{"compound": "Y2Ru3Ir", "space_group": "P6_3/mmc, hexagonal", "system": "(10-11)-oriented surface", "method": "ML-r²SCAN", "WF [eV]": 3.12}
{"compound": "Zr6Tc6FeAl", "space_group": "R-3", "system": "(11-20) surface", "method": "ML-r²SCAN", "WF [eV]": 3.76}
{"compound": "Ir4ZnAl3", "space_group": "Pmmm, orthorhombic", "system": "(010)-oriented surface", "method": "ML-r²SCAN", "WF [eV]": 5.02}
{"compound": "UNb2Se4", "space_group": "C2/m, monoclinic", "system": "(20-1)-oriented surface", "method": "ML-r2SCAN+rVV10", "WF [eV]": 4.28}
{"compound": "Nb5InB2", "space_group": "I4/mcm, tetragonal", "system": "(102)-oriented surface", "method": "ML-r²SCAN", "WF [eV]": 4.08}
{"compound": "Y3PtIn2", "space_group": "P4/mmm, tetragonal", "system": "(103)-oriented surface", "method": "ML-r²SCAN", "WF [eV]": 3.54}
{"compound": "TaNbV3Si3", "space_group": "C2/m, monoclinic", "system": "(51-2)-oriented surface", "method": "ML-PBEsol", "WF [eV]": 4.36}
{"compound": "Al16Sn21Sb8Ir6Ru12", "space_group": "P3m1, trigonal", "system": "(01-11)-oriented surface", "method": "ML-r²SCAN", "WF [eV]": 4.45}
{"compound": "Ta6AlSn", "space_group": "Pm-3, cubic", "system": "(321)-oriented surface", "method": "ML-PBEsol", "WF [eV]": 4.06}
{"compound": "SmTlSi", "space_group": "Cmcm, orthorhombic", "system": "(130)-oriented surface", "method": "ML-r2SCAN+rVV10", "WF [eV]": 3.78}
{"compound": "Ba3Au4Bi2", "space_group": "C2/m, monoclinic", "system": "(20-1)-oriented surface", "method": "ML-r2SCAN+rVV10", "WF [eV]": 3.27}
{"compound": "Zn8GaIr7", "space_group": "P4/mmm, tetragonal", "system": "(001)-oriented surface", "method": "ML-r²SCAN", "WF [eV]": 4.16}